Estimated by a model fitted to DFT

Crystal  Theory  Remark  Result
RbHoS₂(0001) (R-3m)/BaSnO₃(100) (Pm-3m) interface  surrogate r²SCAN+rVV10  -  separation work 0.5 J m-2
Mg(0001) (P6₃/mmc)/InSb(100) (F-43m) interface  surrogate r²SCAN+rVV10  this method failed a lab check: work of separation  separation work 0.9 J m-2
K(111) (Im-3m)/Ti₅Si₃(0001) (P6₃/mcm) interface  surrogate r²SCAN+rVV10  -  separation work 1.1 J m-2
ZrB₁₂(100) (Fm-3m)/ScGe(111) (Cmcm) interface  surrogate r²SCAN+rVV10  -  separation work 2.7 J m-2
R-3m RbLuO2(0001) on Pm-3m CsPbBr3(110)  surrogate r²SCAN+rVV10  -  separation work 0.2 J m-2
Ni₃N(10-11) (P6₃22)/NbSe₂(0001) (P6₃/mmc) interface  surrogate r²SCAN+rVV10  -  separation work 2.3 J m-2
Zr₂InN(0001) (P6₃/mmc)/Ni₃S₂(10-11) (R32) interface  surrogate r²SCAN+rVV10  -  separation work 3.9 J m-2
Fm-3m InTe(110) on Fm-3m Rb2S(110)  surrogate r²SCAN+rVV10  this method failed a lab check: work of separation  separation work 0.6 J m-2
SrP(10-10) (P-62m)/InGaO₃(0001) (P6₃/mmc) interface  surrogate r²SCAN+rVV10  -  separation work 1.8 J m-2
Y₄C₅(010) (Pbam)/Li₃As(0001) (P6₃/mmc) interface  surrogate r²SCAN+rVV10  this method failed a lab check: work of separation  separation work 1.6 J m-2
Fm-3m Ag(111) on Ima2 Ba2In2O5(100)  surrogate r²SCAN+rVV10  this method failed a lab check: work of separation  separation work 1.1 J m-2
Pm-3m SmRh(100) on Pnma SrRuO3(010)  surrogate r²SCAN+rVV10  -  separation work 4.9 J m-2
ZrMo₂(110) (Fd-3m)/Ti₂GaC(0001) (P6₃/mmc) interface  surrogate r²SCAN+rVV10  -  separation work 3.9 J m-2
TaN(11-20) (P-62m)/Th(110) (Fm-3m) interface  surrogate r²SCAN+rVV10  -  separation work 3 J m-2
NdZn(111) (Pm-3m)/CrO₂(101) (P4₂/mnm) interface  surrogate r²SCAN+rVV10  -  separation work 3.7 J m-2
ZrTe₃(001) (P2₁/m)/InGaAs₂(001) (P-4m2) [zincblende (100)] interface  surrogate r²SCAN+rVV10  this method failed a lab check: work of separation  separation work 0.4 J m-2
NiSb₂(101) (Pnnm)/RbN₃(001) (I4/mcm) interface  surrogate r²SCAN+rVV10  this method failed a lab check: work of separation  separation work 0.5 J m-2
MgPd(100) (Pm-3m)/GeTe(11-20) (R3m) interface  surrogate r²SCAN+rVV10  this method failed a lab check: work of separation  separation work 2 J m-2
TiSi₂(010) (Fddd)/Ti₅Se₄(110) (I4/m) interface  surrogate r²SCAN+rVV10  -  separation work 1.4 J m-2
W₂C(010) (Pbcn)/TaAs₂(20-1) (C2/m) interface  surrogate r²SCAN+rVV10  -  separation work 3.4 J m-2
Pnma BaCl2(001) on Pnma SrCaGe(001)  surrogate r²SCAN+rVV10  -  separation work 0.9 J m-2
Pd(110) (Fm-3m)/CaI₂(0001) (P-3m1) interface  surrogate r²SCAN+rVV10  this method failed a lab check: work of separation  separation work 0.7 J m-2
Fe(110) (Im-3m)/GaAs(111)B (F-43m) interface  surrogate r²SCAN+rVV10  this method failed a lab check: work of separation  separation work 2.6 J m-2
CoAl(110) bonded to ScB₂(10−11)  surrogate r²SCAN+rVV10  this method has passed no lab check, and failed one on pairs that react  ideal work of separation (W_sep) 3.4 J m-2
Mo(110) on TiC(001) (rock salt structure)  surrogate r²SCAN+rVV10  this method has passed no lab check, and failed one on pairs that react  ideal work of separation (W_sep) 3.9 J m-2
TiO(201) (C2/m)/TiGa₃(001) (I4/mmm) interface  surrogate r²SCAN+rVV10  -  separation work 2.5 J m-2
Fm-3m Cu(111) on P63/mmc Be(10-11)  surrogate r²SCAN+rVV10  -  separation work 3.8 J m-2
Sc₂Te₃(001) (Fddd)/KYS₂(10-14) (R-3m) interface  surrogate r²SCAN+rVV10  -  separation work 0.5 J m-2
Pnma Ru4Si3(010) on Im-3m V(110)  surrogate r²SCAN+rVV10  -  separation work 5.7 J m-2
C2/m NbAs2(001) on I4/mmm In(001)  surrogate r²SCAN+rVV10  -  separation work 1.9 J m-2
MoB(001) (I4₁/amd)/TaP(001) (I4₁md) interface  surrogate r²SCAN+rVV10  -  separation work 5 J m-2
ErAs(100) (Fm-3m)/SrNbO₃(010) (Pnma) interface  surrogate r²SCAN+rVV10  -  separation work 2.2 J m-2